Calculated results with some random noise added

## alpha-quartz silica (space group P3_221), Cu_i-Zr_Si associate
approximate HSE06 hybrid DFT results
binding energy (positive if they attract) (Zr_Si(0) + Cu_i(+2) → Zr_Si–Cu_i(+2)): 0.45 eV

## gallium phosphide, Te_P-N_P associate
approximate HSE06 hybrid DFT results
binding energy (positive if they attract) (between neutral defects): 0.71 eV

## 4H-SiC (space group P63mc), Ti on Si's site next to a vacancy of Si
approximate HSE06 hybrid DFT results
remark: Ti_Si–v_Si(-1) can rearrange into a lower defect; Ti_Si–v_Si can rearrange into a lower defect; v_Si can rearrange into a lower defect
binding energy (positive if they attract) (Ti_Si(0) + v_Si(-1) → Ti_Si–v_Si(-1)): 0.28 eV

## monoclinic HfO2 (space group P21/c), Mg on Hf's site next to S on O's site
approximate HSE06 hybrid DFT results
binding energy (positive if they attract) (Mg_Hf(-2) + S_O(+2) → Mg_Hf–S_O(0)): 2.21 eV

## germanium, O_i-F_i associate
approximate HSE06 hybrid DFT results
binding energy (positive if they attract) (F_i(-1) + O_i(0) → F_i–O_i(-1)): 0.83 eV

## rutile GeO2 (space group P42/mnm), N on O's site next to Si on Ge's site
approximate HSE06 hybrid DFT results
binding energy (positive if they attract) (N_O(-1) + Si_Ge(0) → N_O–Si_Ge(-1)): 0.05 eV

## wurtzite beryllium oxide (space group P6_3mc), Li_Be-Li_Be associate
approximate HSE06 hybrid DFT results
binding energy (positive if they attract) (Li_Be(-1) + Li_Be(-1) → Li_Be–Li_Be(-2)): -0.93 eV

## gallium nitride, O_N-Ge_Ga associate
approximate HSE06 hybrid DFT results
binding energy (positive if they attract) (Fermi level at the conduction band's bottom): 0.51 eV

## IGZO (space group P2/m), Sn_Ga-F_O associate, ordered alloy phase
approximate HSE06 hybrid DFT results
binding energy (positive if they attract) (F_O(+1) + Sn_Ga(+1) + 2 e⁻ → F_O–Sn_Ga(0)): -0.33 eV

## gallium arsenide, H_i-v_Ga associate
approximate HSE06 hybrid DFT results
remark: v_Ga–H_i can rearrange into a lower defect; v_Ga can rearrange into a lower defect
binding energy (positive if they attract) (between neutral defects): 2.48 eV

## silicon, Zn_Si-Sn_Si associate
approximate HSE06 hybrid DFT results
binding energy (positive if they attract) (Sn_Si(0) + Zn_Si(-1) → Sn_Si–Zn_Si(-1)): 0.36 eV

## 2H-MoS2 (space group P63/mmc), interstitial H next to interstitial H
approximate HSE06 hybrid DFT results
binding energy (positive if they attract) (H_i(0) + H_i(0) → H_i–H_i(0)): 1.81 eV

## sinoite (disilicon dinitride oxide), v_Si-O_N associate
approximate HSE06 hybrid DFT results
remark: O_N–v_Si can rearrange into a lower defect; v_Si(-3) may not be converged; v_Si can rearrange into a lower defect
binding energy (positive if they attract) (O_N(+1) + v_Si(-3) → O_N–v_Si(-2)): 4.8 eV

## aluminum nitride, H_i-Mg_Al associate
approximate HSE06 hybrid DFT results
binding energy (positive if they attract) (Mg_Al(-1) + H_i(+1) → Mg_Al–H_i(0)): 1.11 eV

## α-alumina (space group R-3c), Ti_Al-C_Al associate
approximate HSE06 hybrid DFT results
remark: C_Al–Ti_Al(-1) has rearranged away from the named sites
binding energy (positive if they attract) (C_Al(-1) + Ti_Al(0) → C_Al–Ti_Al(-1)): 1.18 eV

## C-type scandium oxide, H_i-v_O associate
approximate HSE06 hybrid DFT results
binding energy (positive if they attract) (v_O(0) + H_i(-1) → v_O–H_i(-1)): 0.22 eV